Calculated results with some random noise added

YF3, -1 state of Br interstitial, orthorhombic by approximate HSE06 → kinetic barrier to long-range diffusion (within the (1 0 0) plane) 1.22 eV
Ge, P_Ge + V_Ge complex [-2], diamond-cubic, unpaired electrons: 1 by approximate HSE06 (remark: At the lowest form or the saddle a carrier is only weakly bound, and spreads over much of the supercell) → diffusion barrier (in all three dimensions) 1.2 eV
wurtzite GaN, +2 state of diffusing Si interstitials by approximate r2SCAN (remark: In r2SCAN a form with the displaced host atom further from the guest, or the host further rearranged, lies up to 0.3 eV below the lowest compact form) → activation energy for migration (within the (0 0 1) plane) 0.69 eV
YOF (R-3m), migration of interstitial Pd, rhombohedral, charge 0 by approximate r2SCAN → migration barrier (within the (0 0 1) plane) 1.05 eV
LaAlO3 (R-3c), mobile interstitial B carrying total charge +3, rhombohedral by approximate HSE06 → migration energy (within the (0 0 1) plane) 1.71 eV
TiO2 (I41/amd), -1 state of Br in interstitial configuration, anatase by approximate r2SCAN → kinetic barrier to long-range diffusion (within the (0 0 1) plane) 0.97 eV
SiO2, mobile interstitial Zn, q = 0, α-quartz by approximate HSE06 → kinetic barrier to long-range diffusion (along [0 0 1]) 0.5 eV
zinc-blende ZnS, +2 state of Ge in interstitial configuration by approximate HSE06 (remark: The lowest form's or the saddle's largest moves, in the smaller cell and then in HSE06, add up to over 0.8 Å, so HSE06's value is less sure) → migration barrier (in all three dimensions) 1.14 eV